Crystal & Symmetry & Functional & Result \\
\hline
manganese(II) fluoride & P2$_1$/c & ML-r2SCAN+U & vibrational contribution to the free energy at 50 K 45 meV atom⁻¹ \\
Tl5ICl4 & C2/m & ML-HSE06+D3 & estimated energy gap including spin-orbit interaction 2.5 eV \\